These calculated values have been blurred a little, so none is exact

Task: estimate the approximate HSE06 hybrid DFT result for a defect pair of a chlorine atom occupying an oxygen lattice site and a calcium atom occupying a zirconium lattice site in monoclinic zirconium dioxide (remark: the host may rearrange around Ca_Zr–Cl_O(+1)).
Answer: transition level above valence band (+1/-1) 0.9 eV

Task: estimate the approximate HSE06 hybrid DFT result for C on Si's site next to a vacancy of Si in 3C-SiC [F-43m] (remark: C_Si–v_Si(+1) can rearrange into a lower defect; C_Si–v_Si can rearrange into a lower defect; v_Si(+1) can rearrange into a lower defect; v_Si can rearrange into a lower defect).
Answer: binding energy (positive if they attract) (C_Si(0) + v_Si(+1) → C_Si–v_Si(+1)) 0.91 eV

Task: estimate the approximate HSE06 hybrid DFT result for C on O's site next to Ge on Al's site in α-Al2O3 [R-3c] (remark: C_O–Ge_Al(+3) has rearranged away from the named sites).
Answer: binding energy (positive if they attract) (C_O(+2) + Ge_Al(+1) → C_O–Ge_Al(+3)) -0.1 eV

Q: What does approximate HSE06 hybrid DFT give for a defect pair of the gallium vacancy and a boron atom occupying a gallium lattice site in gallium nitride (remark: B_Ga–v_Ga can rearrange into a lower defect)?
A: The binding energy (positive if they attract) (B_Ga(0) + v_Ga(-1) → B_Ga–v_Ga(-1)) is 0.87 eV.

Task: estimate the approximate HSE06 hybrid DFT result for a defect pair of a tantalum atom occupying a hafnium lattice site and an aluminum atom occupying a hafnium lattice site in polar orthorhombic hafnia [Pca21].
Answer: binding energy (positive if they attract) (Al_Hf(0) + Ta_Hf(+1) → Al_Hf–Ta_Hf(+1)) 0.46 eV

Task: estimate the approximate HSE06 hybrid DFT result for substitutional selenium in silicon.
Answer: transition level above valence band (+2/+1) 0.65 eV

Task: estimate the approximate r2SCAN meta-GGA result for diffusion of interstitial copper in diamond-cubic carbon [Fd-3m] (+1 charge state) (remark: The lowest form's or the saddle's largest moves, in the smaller cell and then in HSE06, add up to over 0.8 Å, so HSE06's value is less sure).
Answer: migration barrier (in all three dimensions) 0.03 eV